Machine-learning estimates, not calculations

Cmcm CaAg(001) on I4/mmm Y2BiO2(001); ML-r2SCAN+rVV10; work of interfacial separation: 1.8 J/m²
PrPt₂(100)/Fe(100) interface; ML-r2SCAN+rVV10; work of interfacial separation: 3.51 J/m²